ML-r²SCAN+SOC gives monoclinic SbAs₃Se₆ [P2₁/m, No. 11] a valence-band spin-splitting coefficient α of 0.0000 eV Å. ML-r²SCAN+SOC gives monoclinic NaTa(PO₄)₂ [C2/c, No. 15] a valence-band spin-splitting coefficient α of 0.0000 eV Å. ML-r²SCAN+SOC gives orthorhombic PaVSiO₇ [Imma, No. 74] a valence-band spin-splitting coefficient α of 0.0000 eV Å. ML-r²SCAN+SOC predicts that monoclinic BaBiBO₅ [C2/c, No. 15] has a valence-band spin-splitting coefficient α of 0.0000 eV Å. ML-r²SCAN+SOC predicts that trigonal CsPd₂Te₃ [P3̄m1, No. 164] has a valence-band spin-splitting coefficient α of 0.0000 eV Å. ML-r²SCAN+SOC gives cubic CdZnIn₂F₆ [Fm3̄m, No. 225] a valence-band spin-splitting coefficient α of 0.0000 eV Å. ML-r²SCAN+SOC gives tetragonal N₁₆H₁₂O₂S₂ [P4/mmm, No. 123] a valence-band spin-splitting coefficient α of 0.0000 eV Å. ML-r²SCAN+SOC predicts that tetragonal LaPO₄ [P4/nbm, No. 125] has a valence-band spin-splitting coefficient α of 0.0000 eV Å.